Approximate values: calculated results with some random noise added.

If you need the barrier to migration in the [0 0 1] direction for Ru hopping between interstitial positions in α-quartz germanium dioxide (P3_121, trigonal, +1 charge state, unpaired electrons: 3), approximate DFT-r2SCAN gives about 0.8 eV.
Method: approximate DFT-r2SCAN; property: binding energy of the solute-vacancy pair (positive when bound); structure: migration of the Al_Ag–Vac_Ag pair in fcc silver (Fm-3m, cubic); value: about 0.11 eV.
The approximate DFT-r2SCAN value of the upper limit on E_mig for 3D diffusion for Ga migration by the interstitial mechanism in AlN (P63mc, wurtzite, charge +3) is about 1.8 eV.
Modelling an Al0.125Ga0.875As0.875P0.125/GaAs heterostructure, strained to GaAs (110) with approximate HSE06 + SOC, one finds that the CBO (second layer relative to the first layer) is about 0.0 eV.
The approximate DFT-HSE06 data give the segregation energy from bulk Si0.75Ge0.25 for Sb in place of Ge or Si at the interface of Si0.75Ge0.25 on Si(110) (1.19×10¹⁴ per cm²) (remark: the alloy is an ordered stand-in) as -0.03 eV.
Estimated E_m in the (0 0 1) plane for Co hopping between interstitial positions in 4H-silicon carbide (P6_3mc, hexagonal, +1 charge state, unpaired electrons: 2) (approximate DFT-r2SCAN): about 2.0 eV.
Based on approximate DFT-r2SCAN, the dopant segregation energy (interface minus Si bulk) for arsenic occupying Ge or Si lattice sites at the interface of Si0.5Ge0.5 on (110)-oriented silicon (incorporated dose: 1.19x10^14 at/cm2) (remark: the alloy is an ordered stand-in) is estimated at 0.1 eV.
For a B dopant on an Al site neighboring a Zr dopant on an Al site (BAl–ZrAl) in wurtzite aluminum nitride (P6_3mc, hexagonal), approximate PBE0 gives the complex binding energy ((B_Al–Zr_Al)^{2+} from B_Al^{+} + Zr_Al^{+}, isolated defects minus complex) as about -0.29 eV.
According to approximate DFT-r2SCAN, the barrier to migration in the [0 1 0] direction for N hopping between interstitial positions in θ-alumina (C2/m, monoclinic, -1 charge state) equals 0.28 eV.
